About these data: all values are estimated by a machine-learned model of the named method and are neither calculated nor measured. Some random noise has been added.

Turning to interstitial Na adjacent to vanadium occupying one Zr site in monoclinic ZrO2, the estimated HSE06 pair binding strength (energy by which the neutral pair lies below its separate neutral constituents) amounts to 2.0 eV.
System: the V_S defect as a nearest neighbour of Re occupying one Mo site in monolayer MoS2; functional: estimated HSE06; neutral binding energy (referenced to the two isolated neutral defects, positive if pairing is favoured): 2.0 eV.
Going by estimated HSE06, the pair dissociation energy (energy needed to split the neutral pair into isolated neutral defects) for a single S vacancy as a nearest neighbour of substitutional Re on the W site in WS2 (P63/mmc) should be 0.7 eV.
For bulk 2H-WSe2 with Be occupying one W site sitting right next to the Mn_i defect (remark: all defects neutral), the pairwise binding energy at the estimated HSE06 level of theory is about 3.2 eV.
The neutral-pair binding energy for a defect pair in BeO with the Ca-on-Be substitution next to F occupying one O site, according to estimated HSE06, is about 1.5 eV.
